ML-r2SCAN meta-GGA predicts that monoclinic AuLa<sub>2</sub>Zn<sub>2</sub> (C2/m) has a Poisson's ratio (μ) of 0.380.
ML-r2SCAN meta-GGA predicts that orthorhombic LaNi<sub>2</sub>Zn<sub>10</sub> (Fmmm) has a Poisson's ratio (μ) of 0.314.
ML-r2SCAN meta-GGA predicts that orthorhombic AgGa<sub>5</sub>Y<sub>6</sub> (Cmmm) has a Poisson's ratio (μ) of 0.290.
ML-r2SCAN meta-GGA predicts that rhombohedral Ca<sub>3</sub>Cd<sub>8</sub>In (R3m) has a Poisson's ratio (μ) of 0.338.